Estimates, from a fitted model

# ML-estimated band gap E_g [eV]; ML-estimated formation enthalpy [eV/atom]; ML-estimated melting temperature T_m [K]
Ca1.7Lu2.3Bi3 = 0.19 -0.9 1757
In1.6Er0.4S3 = 1.4 -1.0 1330
K2Ti2Ge4O13 = 3.7 -2.4 1453
Ni0.8Zn0.2OP0.04 = 3.5 -1.4 1878
Na4Mg(SnSe3)2 = 2.0 -1.0 966
Bi1.9Ce0.1Te3 = 0.18 -0.23 909
Li0.9Na2.1N (#191) = 1.5 -0.14 869
NaGa(GeSe3)2 = 2.4 -0.63 890
SrZrTe3 = 0.41 -1.4 1472
CePrS3 = 1.3 -2.4 1970
GaN0.87As0.13 = 2.3 -0.60 1955
In0.02Sn0.98Se2 = 1.1 -0.42 921
InAs0.86P0.14 = 0.49 -0.31 1153
ErI0.9Cl2.1 = 4.8 -2.3 1077
YBi2Cl0.06Br0.94O4 = 2.4 -2.1 1445
CsTbSiSe4 = 2.7 -1.5 1329
H4Pb3P4Br4O4 = 3.0 -0.9 651
Mn0.2Fe0.8F2 = 5.7 -2.6 1284
GeCl2 = 4.1 -0.9 415
K0.2Na0.8TiSe2 = 0.79 -1.4 1426
ZnMoTe0.16O3.84 = 3.4 -1.9 1258
CsPb0.7Ba0.3CO3F = 4.2 -2.1 996
ZnSe0.92O0.08 = 2.4 -0.9 1625
F2Se5Zn6 = 2.5 -1.2 1316
Cs3P0.1Sb0.9 = 1.3 -0.52 798
Pb0.74Sn0.26Se = 0.07 -0.48 1257
Cu(NHfS)2 = 1.2 -1.5 1773
KTmSe2 = 3.2 -2.0 1735
NCr2I3O13 = 2.5 -0.8 858
P2Pb3Se8 = 1.6 -0.34 962
Cs2RuCl6 = 1.7 -1.5 750
CeSeCl = 2.1 -2.4 1629